ML-r2SCAN predicts that YAgSe2 (P-3m1) has a ΔEf of -1.4 eV/atom.
ML-r2SCAN predicts that Pd8 Y3 Zn1 (R3m) has a ΔEf of -0.7 eV/atom.
ML-r2SCAN gives Au1 B4 Ca1 Ta3 W5 (I4/mmm) a ΔEf of -0.4 eV/atom.
ML-r2SCAN gives Bi1 C2 O6 Tl1 (C2/c) a ΔEf of -1.4 eV/atom.
ML-HSE06+D3 predicts that Pt1 S6 Si2 (P-31m) has a ΔEf of -0.6 eV/atom.
ML-r2SCAN predicts that Zn5GaFeAg4 (P2/m) has a ΔEf of 0.0 eV/atom.
ML-r2SCAN predicts that Cd2 Ge1 Mg2 Mn2 Te7 (Amm2) has a ΔEf of -0.6 eV/atom.
ML-r2SCAN gives Mn3 Na3 Ni1 S8 (R-3m) a ΔEf of -1.0 eV/atom.
ML-r2SCAN gives Mg1 Se1 (P63mc) a ΔEf of -1.5 eV/atom.
ML-r2SCAN predicts that B4 Cu3 Ga9 Ni6 Ru10 (Pmm2) has a ΔEf of -0.3 eV/atom.
ML-r2SCAN predicts that Al9 Ba2 Y1 (R-3m) has a ΔEf of -0.3 eV/atom.
ML-PBEsol predicts that Ge1 Ni2 Sr2 (R-3m) has a ΔEf of -0.3 eV/atom.
ML-r2SCAN predicts that K2Tm6Ti2Pb2W9O43 (P-1) has a ΔEf of -2.8 eV/atom.
ML-r²SCAN+rVV10 gives Ag8 S9 Se3 (Pmn21) a ΔEf of 0.0 eV/atom.
ML-r²SCAN+U+rVV10 gives Br12 Mn1 Na6 Pb1 (P1) a ΔEf of -1.4 eV/atom.
ML-r²SCAN+U predicts that Cd2 Fe3 Mo2 Na6 O12 (R3m) has a ΔEf of -1.7 eV/atom.
ML-r²SCAN+U+rVV10 predicts that Ca2 Cd1 Mo1 O6 (P1) has a ΔEf of -2.5 eV/atom.
ML-r²SCAN+U predicts that Cu1 Mg28 Mn1 O32 (P4/mmm) has a ΔEf of -2.9 eV/atom.
ML-r2SCAN gives B3 Nb10 Si3 (Fmm2) a ΔEf of -0.7 eV/atom.
ML-r2SCAN predicts that K10Be4O9 (P-1) has a ΔEf of -1.9 eV/atom.
ML-r2SCAN predicts that La2 O4 Zn1 (P21/c) has a ΔEf of -3.1 eV/atom.
ML-HSE06+D3 gives CdAlAsSe (R3m) a ΔEf of -0.6 eV/atom.
ML-r2SCAN predicts that Al2 Cu3 Sc1 (P63/mmc) has a ΔEf of -0.3 eV/atom.
ML-r²SCAN+rVV10 predicts that O9 Sc4 Se3 Te2 (P-3) has a ΔEf of -2.4 eV/atom.
ML-r²SCAN+rVV10 gives Bi1 I3 Pb6 Sb2 (C2/m) a ΔEf of -0.3 eV/atom.
ML-r2SCAN predicts that Mn3 Si1 Ti2 (P63/mmc) has a ΔEf of -0.4 eV/atom.
ML-r2SCAN predicts that Bi1 C2 Ce2 (C2/c) has a ΔEf of -0.6 eV/atom.
ML-r²SCAN+rVV10 gives In9ClO6F5 (R3) a ΔEf of -1.9 eV/atom.
ML-HSE06 predicts that Ti4Pd3SiO16 (P-42m) has a ΔEf of -2.0 eV/atom.
ML-r2SCAN gives La1 Mn1 Ru1 Si2 (I-4m2) a ΔEf of -0.8 eV/atom.
ML-r2SCAN gives Al3 In8 Mg4 (P-4m2) a ΔEf of 0.0 eV/atom.
ML-r²SCAN+U gives W4O10(PO4) (C2/m) a ΔEf of -2.2 eV/atom.